hexagonal Bi₃Ni₈In₃O₁₆ (No. 176) by ML-HSE06 → electronic permittivity 5.42
cubic Rh₆La₄O₁₉ (No. 197) by ML-r2SCAN, quasi-harmonic to first order → mean linear thermal expansion at 300 K by r2SCAN 8.1 10⁻⁶/K
hexagonal Ru₃Se(10-11) slab (No. 194) by ML-r2SCAN → adsorption energy of H by r2SCAN -0.54 eV
Ba3Pa3NbCdO14 (P1) by ML-r2SCAN → formation energy -3.37 eV per atom
orthorhombic HfAcPS₂ (No. 62) by ML-r2SCAN+rVV10 → mean lattice thermal conductivity with one isotope of each element at 300 K by the Boltzmann equation in r2SCAN 3.4 W/(m K)
monoclinic FrSeO₂Cl (No. 11), Fr vacancy (V_Fr) diffusion, ion charge: 2, path: the easiest by ML-HSE06 on a learned potential's paths → migration barrier 0.49 eV
LaYZnAl (F-43m) by ML-r2SCAN → bulk modulus 58 GPa
rhombohedral CdCa₄F₁₀(01-15) slab (No. 166), from the bulk band edges by ML-r2SCAN → ionization potential 8.14 eV
orthorhombic Ta₃I₇ (110)/orthorhombic AlInN₂ (100) [wurtzite (11-20)] heterointerface by ML-r2SCAN+rVV10 with HSE06 band edges → valence offset (film less substrate) 0.35 eV
Sr0.5Pb0.5Ti0.75Ge0.25O3/NaSbO3 on GdScO3(001) by an ML model of a dielectric-dependent hybrid + spin-orbit coupling (remark: this method failed a lab check) → hole barrier from the first layer into the second 1.62 eV
amorphous Si13Se87 by ML-r2SCAN+D3 (remark: a learned potential made the glass) → formation energy -0.09 eV/atom
orthorhombic Sr₂PdO₃ (001)/tetragonal CaHI (001) heterointerface by ML-r2SCAN+rVV10 with HSE06 band edges → valence offset (film less substrate) 2.43 eV
tetragonal ZrSnGe₃Pt₁₂ (No. 123) by ML-r2SCAN → plasma frequency 2.48 eV
β-Al1.25In0.25Ga0.5O3/β-Al1.5Ga0.5O3 on β-Al0.5Ga1.5O3(010) by an ML model of a dielectric-dependent hybrid + spin-orbit coupling (remark: this method failed a lab check) → electron barrier from the first layer into the second 0.79 eV
rhombohedral lithium tellurate (Li₂TeO₄) (No. 167), (10-14) surface plane by ML-r2SCAN → ionization potential 6.89 eV
amorphous Zn66W21In13 oxide by ML-r2SCAN+rVV10 (remark: a learned potential made the glass) → density 6.24 g/cm³
SrCr2Sb2 (P4/nmm), (102) surface by ML-r2SCAN → work function 3.82 eV
monoclinic CaSiP₂ (No. 15) by ML-r2SCAN → mean lattice thermal conductivity with one isotope of each element at 300 K by the Boltzmann equation in r2SCAN 2.39 W/(m K)
1L-WSSe (S side down)/Rh (100) interface by ML-r2SCAN+rVV10 with HSE06 band edges (remark: this method failed a lab check) → electron barrier 0.80 eV
orthorhombic Al₄La₆Ca₅O₁₀ (No. 31) by ML-r2SCAN → resistivity at 300 K 75 μΩ cm
LaAl2S6 (Cmce), at 300 K by ML-r2SCAN → isotopically pure lattice thermal conductivity 1.76 W/(m K)
cubic Ga₂Si (No. 225), neutral point defect V_Ga, Ga-rich regime by ML-r2SCAN → formation energy 0.13 eV
crystalline HfVN₂ on an a-HfO₂ substrate by ML-r2SCAN (remark: a learned potential made the glass) → unrelaxed work of separation 2.41 J/m²
monoclinic BaH₂At (No. 4) by ML-r2SCAN+rVV10 → mean electron effective mass 0.80 electron masses
amorphous Si88Co12 oxynitride with 66% N by ML-r2SCAN (remark: a learned potential made the glass) → static dielectric constant 7.8
triclinic SnHf₃Ba₄O₁₂ (No. 2), point defect Sn_Hf, in the growth limit that most favours this defect by ML-r2SCAN with HSE06 band edges (remark: further charges may be stable) → formation energy with Fermi level in mid gap 0.09 eV
a-Ga₀.₃₃Ge₀.₃Se₀.₃₇ by ML-r2SCAN+rVV10 (remark: a learned potential made the glass) → density 5.01 g/cm³
monoclinic AgGaO₅S(010) slab (No. 15), from the bulk band edges by ML-r2SCAN → ionization potential 6.91 eV
triclinic Zr₁₅Hf₅O₃₇S(10-1) slab (No. 1), from the bulk band edges by ML-r2SCAN → ionization potential 3.30 eV
cubic AgMoMg₂ (No. 225) by ML-r2SCAN → bulk modulus 88 GPa
a-K₀.₆₄Si₀.₁₉Ge₀.₁₇O₁.₀₄ by ML-r2SCAN (remark: a learned potential made the glass) → static dielectric constant 7.8
monoclinic PuScK₂S₄(001) slab (No. 10) by ML-RPBE → adsorption energy of N by RPBE 1.89 eV